Surrogate-model predictions

crystal; case; theory; result
c-Si; defect pair of vanadium in an interstitial position and a substitutional tellurium dopant; ML-estimated HSE; binding energy (positive if they attract) (Te_Si(+1) + vanadium_i(+1) → Te_Si–vanadium_i(+2)) 0.34 eV
bixbyite In2O3; complex of the N-on-O substitution and one Cr atom in an interstitial position at nearest-neighbour separation; surrogate HSE06; binding energy associated with N_O(+3) + Cr_i(+3) → N_O–Cr_i(+6) -2.2 eV